Estimates, from a fitted model

For each compound: ML-estimated dielectric constant; ML-estimated bulk modulus [GPa]; ML-estimated band gap energy [eV]; ML-estimated average atomic volume [Å³]; ML-estimated thermal conductivity κ [W/(cm K)]
Na1.9Li0.1SO4, 5.9, 42, 7.25, 12.6, 0.018
barium molybdenum sulfide Ba2MoS5, 14.2, 35, 2.02, 26, 0.011
europium yttrium oxide EuYO3, 18.5, 150, 3.92, 14.5, 0.045
Pr3Al3NiO10, 19.0, 190, 3.93, 10.9, 0.034
Mn3ZnH6S10 (R-3), 9.1, 37, 2.38, 16.8, 0.018
AlTaGeS6, 12.8, 27, 2.01, 22, 0.027
NaTiNO, 23.4, 100, 1.97, 12.8, 0.056
Ge3TeO8, 12.4, 56, 4.30, 13.0, 0.029